- tetragonal Ca4Sb2O(001)/rhombohedral NaHoS2(10-14) heterojunction: ML-r²SCAN+rVV10 with HSE06 band edges (remark: 4f levels left out) conduction band step from NaHoS2 to Ca4Sb2O 0.30 eV
- cubic GeTe(111)/tetragonal BaO2(001) heterojunction: ML-r²SCAN+rVV10 with HSE06 band edges conduction band step from BaO2 to GeTe -1.91 eV
- cubic Rb2PbCl6(110)/hexagonal SrIn2P2(0001) heterojunction, coincidence cell 2: ML-r²SCAN+rVV10 with HSE06 band edges conduction band step from SrIn2P2 to Rb2PbCl6 -0.88 eV
- cubic BaS(100)/tetragonal ZrO2(001) heterojunction: ML-r²SCAN+rVV10 with HSE06 band edges conduction band step from ZrO2 to BaS -0.10 eV
- tetragonal AgGaS2(101)/orthorhombic Bi2TeO6(110) heterojunction: ML-r²SCAN+rVV10 with HSE06 band edges conduction band step from Bi2TeO6 to AgGaS2 1.18 eV
- cubic CuBr(110)/monoclinic NiPS3(001) heterojunction: ML-r²SCAN+rVV10 with HSE06 band edges conduction band step from NiPS3 to CuBr 0.27 eV
- cubic Ca3BiN(100)/tetragonal ZrSiO4(100) heterojunction: ML-r²SCAN+rVV10 with HSE06 band edges conduction band step from ZrSiO4 to Ca3BiN -0.45 eV
- P-3m1 MgO2H2(0001) on R-3m RbTmS2(10-14), fit 2: ML-r²SCAN+rVV10 with HSE06 band edges (remark: 4f levels left out) conduction band step from RbTmS2 to MgO2H2 1.35 eV
- hexagonal MoS2(0001)/cubic FeS2(100) heterojunction: ML-r²SCAN+rVV10 with HSE06 band edges conduction band step from FeS2 to MoS2 -0.03 eV
- tetragonal CuBSe2(103)/orthorhombic BaGeO3(001) heterojunction, coincidence cell 2: ML-r²SCAN+rVV10 with HSE06 band edges conduction band step from BaGeO3 to CuBSe2 -0.30 eV
- Fd-3m ZnCr2O4(100) on R-3 MgTiO3(01-12): ML-r²SCAN+rVV10 with HSE06 band edges conduction band step from MgTiO3 to ZnCr2O4 -0.09 eV
- rhombohedral Ba3Nb2O8(01-12)/hexagonal InN(11-20) heterojunction: ML-r²SCAN+rVV10 with HSE06 band edges conduction band step from InN to Ba3Nb2O8 3.37 eV